Rough figures, taken from calculations and perturbed at random

Task: estimate the approximate HSE06 result for a pair made of a silicon-on-carbon antisite and a silicon-on-carbon antisite (SiC–SiC) in 4H-carborundum (P6₃mc, No. 186).
Answer: E_bind for Si(C)• + Si(C)• -> (Si(C)–Si(C))•• (positive = bound) 1.62 eV